Surrogate-model predictions

{"compound": "monoclinic hafnium oxide", "space_group": "#14", "system": "Ni(Hf)–S(O) complex", "method": "ML-estimated DFT-HSE06", "complex binding energy for neutral defects (positive if bound) [eV]": 3.53}